Approximate values from a learned model for known or invented materials (not calculations)

[an ML model of a learned potential] La₀.₅Si₀.₄₇Al₀.₀₃O₁.₇₃₅ glass: density ρ = 4.6 g/cm^3
[ML-r2SCAN+rVV10] Ge10H14N4S2 (P21/c): conduction-band effective mass = 0.8 m₀
[ML-r2SCAN with HSE06 band edges] tetragonal Ba₂YZrF₁₁ (I4₁/amd, tetragonal), F vacancy (VF) (remark: further charges may be stable): acceptor level (0/1−) above E_v = 8.4 eV
[ML-HSE06 hybrid DFT] monoclinic Sr₂GaGeP (P2₁/m, monoclinic), P vacancy (VP) (remark: further charges may be stable): donor level (1+/0) above E_v = 0.4 eV
[ML-r2SCAN+rVV10] Pb₀.₁₈Te₀.₃₁Se₀.₅₁ glass (remark: a learned potential made the glass): density ρ = 5.8 g/cm^3
[ML-r2SCAN meta-GGA] hexagonal UFe₃CuB (P6/mmm, hexagonal): intrinsic resistivity at 300 K = 46 μΩ-cm
[ML-r2SCAN meta-GGA] Al6ZnSnO12 (Pnma): estimated E_gap = 3.6 eV
[ML-r2SCAN meta-GGA] Fe3Rh2As3 (Immm), (130) surface: surface energy γ = 0.8 J/m²
[ML-r2SCAN+rVV10] Cs3Rb3HBr3Cl2 (C2/m): conduction-band effective mass = 0.7 m₀
[ML-r2SCAN+rVV10] Cu(111)/anti-CdI2-structured Ta₂C(011̄1) interface (remark: this method failed a lab check): ideal work of separation = 3.4 J/m²
[ML-r2SCAN meta-GGA] tetragonal Co₄AuAg₅ (P4/mmm, tetragonal): bulk modulus B_0 = 129 GPa
[ML-r2SCAN meta-GGA] Al₀.₄Lu₀.₃₈Y₀.₂₂O₁.₅ glass (remark: a learned potential made the glass): static dielectric constant ε_0 = 13